Estimated by a model fitted to DFT

At the ML-r²SCAN+rVV10 level, Pm-3m HfIr3(100) on Pnma PtGe(001) shows a work of separation of 4.14 J/m². At the ML-r²SCAN+rVV10 level, Ta3AlC2 (0001) on top of Mo (110) shows a work of separation of 5.53 J/m². According to ML-r²SCAN+rVV10, HfTe2 (0001) on top of YSe (100) has a work of separation of 0.74 J/m². According to ML-r²SCAN+rVV10, Nb (110) on top of HoAuSn (110) (remark: this method failed a lab check: work of separation) has a work of separation of 3.21 J/m². At the ML-r²SCAN+rVV10 level, F-43m AgI(110) on P-1 Te3SeO8(001) shows a work of separation of 0.25 J/m². At the ML-r²SCAN+rVV10 level, ScSi (010) on top of InP (111)B (remark: this method failed a lab check: work of separation) shows a work of separation of 1.83 J/m². According to ML-r²SCAN+rVV10, Pm-3m HfIr3(111) on P-62m Pd2Si(0001) has a work of separation of 3.96 J/m². At the ML-r²SCAN+rVV10 level, BaSnO3 (110) on top of CaIn2P2 (10-10) shows a work of separation of 0.78 J/m². According to ML-r²SCAN+rVV10, P63/mmc Hf(0001) on Cmcm Sr3Sn2O7(100) (remark: this method failed a lab check: work of separation) has a work of separation of 1.56 J/m². According to ML-r²SCAN+rVV10, MgB2 (10-11) on top of NaI (110) (remark: this method failed a lab check: work of separation) has a work of separation of 0.48 J/m². According to ML-r²SCAN+rVV10, NiS (10-11) on top of GdNbO4 (010) (remark: this method failed a lab check: work of separation) has a work of separation of 0.59 J/m². According to ML-r²SCAN+rVV10, KZnF3 (100) on top of Rh2O3 (100) has a work of separation of 1.15 J/m². At the ML-r²SCAN+rVV10 level, NbIr (101) on top of Nb3Si2 (110) shows a work of separation of 4.58 J/m². According to ML-r²SCAN+rVV10, P4/mmm FePt(001) on I41/amd TiO2(112) (remark: this method failed a lab check: work of separation) has a work of separation of 1.9 J/m². According to ML-r²SCAN+rVV10, Co2Si (001) on top of Rh (110) has a work of separation of 5.33 J/m². At the ML-r²SCAN+rVV10 level, ScSi (001) on top of CaGeN2 (001) (remark: this method failed a lab check: work of separation) shows a work of separation of 2.28 J/m². According to ML-r²SCAN+rVV10, the Ti-terminated Ti2SC (0001) (211 MAX type)/Cr (110) interface (remark: this method has passed no lab check, and failed one on pairs that react) has a work of separation of 4.15 J/m². At the ML-r²SCAN+rVV10 level, P42/mnm V8N(100) on P21/m Pt6Si5(001) shows a work of separation of 4.72 J/m². According to ML-r²SCAN+rVV10, P63/mmc Tm(0001) on Fd-3m TiW(110) [bcc (110)] has a work of separation of 3.25 J/m². According to ML-r²SCAN+rVV10, Mo3B2 (201) on top of Pt2Ge3 (100) has a work of separation of 3.33 J/m². At the ML-r²SCAN+rVV10 level, P4/mmm NbIr(101) on Im-3m W(110) shows a work of separation of 5.32 J/m². According to ML-r²SCAN+rVV10, Fm-3m NbC(100) on P-3m1 PtS2(0001) (remark: this method failed a lab check: work of separation) has a work of separation of 1.02 J/m². According to ML-r²SCAN+rVV10, TaAs2 (20-1) on top of MgAl2Se4 (0001) (remark: this method failed a lab check: work of separation) has a work of separation of 0.27 J/m². According to ML-r²SCAN+rVV10, Fm-3m Co2FeAl(111) on P4/mbm YB4(110) has a work of separation of 4.22 J/m². At the ML-r²SCAN+rVV10 level, K2PtS2 (001) on top of Cu3TaSe4 (100) shows a work of separation of 0.8 J/m². According to ML-r²SCAN+rVV10, PtSn (10-10) on top of ZrAl3 (001) has a work of separation of 2.06 J/m². At the ML-r²SCAN+rVV10 level, P6/mmm TaB2(10-11) on Cmcm V2B3(010) shows a work of separation of 4.47 J/m². At the ML-r²SCAN+rVV10 level, LaOS (110) on top of PbZrO3 (011) shows a work of separation of 1.35 J/m². According to ML-r²SCAN+rVV10, BaZnF4 (010) on top of Ba2MgWO6 (100) has a work of separation of 0.77 J/m². According to ML-r²SCAN+rVV10, Cmcm ZrSi(010) on P-4m2 Si3Ge(110) [diamond structure (100)] (remark: this method failed a lab check: work of separation) has a work of separation of 2.56 J/m². At the ML-r²SCAN+rVV10 level, Pd7Se4 (010) on top of Co2FeAl (111) shows a work of separation of 3.11 J/m². At the ML-r²SCAN+rVV10 level, NdHg (100) on top of TaB2 (10-11) shows a work of separation of 2.7 J/m².